Machine-learning estimates, not calculations

{"compound": "Pm-3m ZrRu(110) on Fm-3m ScSb(100)", "method": "estimated r2SCAN+rVV10", "work of separation [J/m²]": 2.35}
{"compound": "Ru(0001) [P6₃/mmc]/PrMg(111) [Pm3̄m] junction", "method": "estimated r2SCAN+rVV10", "work of separation [J/m²]": 3.58}
{"compound": "Tm(0001) [P6₃/mmc]/MgI₂(0001) [P3̄m1] junction", "method": "estimated r2SCAN+rVV10", "remark": "this method failed a lab check: work of separation", "work of separation [J/m²]": 0.55}
{"compound": "NbTe₂(201̄) [C2/m]/Ta₅Si₃(110) [I4/mcm] junction", "method": "estimated r2SCAN+rVV10", "work of separation [J/m²]": 1.92}
{"compound": "Pd₄Se(001) [P4̄2₁c]/Ge₂ON₂(110) [Cmc2₁] junction", "method": "estimated r2SCAN+rVV10", "remark": "this method failed a lab check: work of separation", "work of separation [J/m²]": 2.22}
{"compound": "P-62m Pd2Si(10-10) on P63/mmc SrIn2P2(0001)", "method": "estimated r2SCAN+rVV10", "remark": "this method failed a lab check: work of separation", "work of separation [J/m²]": 2.34}
{"compound": "CaAg(001) [Cmcm]/BP(111)B [F4̄3m] junction", "method": "estimated r2SCAN+rVV10", "remark": "this method failed a lab check: work of separation", "work of separation [J/m²]": 2.22}
{"compound": "Fm-3m Ag(100) on I4/mmm In(001)", "method": "estimated r2SCAN+rVV10", "work of separation [J/m²]": 1.7}
{"compound": "P63/mcm Zr5Si3(10-10) on P4/nmm Bi2OS2(001)", "method": "estimated r2SCAN+rVV10", "remark": "this method failed a lab check: work of separation", "work of separation [J/m²]": 2.87}
{"compound": "ZnAl₂O₄(100) [Fd3̄m]/PbS(100) [Fm3̄m] junction", "method": "estimated r2SCAN+rVV10", "work of separation [J/m²]": 1.35}
{"compound": "P63/mmc Co(0001) on Pm-3m CuAu3(111)", "method": "estimated r2SCAN+rVV10", "work of separation [J/m²]": 3.15}
{"compound": "Ru(0001)/TaN-terminated TaN(101̄1) (tungsten carbide type) interface", "method": "estimated r2SCAN+rVV10", "remark": "this method has passed no lab check, and failed one on pairs that react", "work of separation [J/m²]": 4.13}